Surrogate-model predictions for materials that may not exist (not first-principles results):

Compound	Case	Theory	Remark	Result
fcc Pt	dilute Sn impurity	ML-r2SCAN meta-GGA	-	ΔH_sol (elemental solute reference) -1.45 eV
amorphous Fe40Si35La25 oxide	-	ML-r2SCAN+rVV10	a learned potential made the glass	formation energy per atom (E_form) -2.94 eV/atom